Neural-network predictions for known or invented materials (not calculations)

We ran ML-DFT-r2SCAN on MoCr<sub>2</sub>B<sub>4</sub> (space group Immm, #71) and found that its largest principal value of ω<sub>p</sub> is 3.1 eV.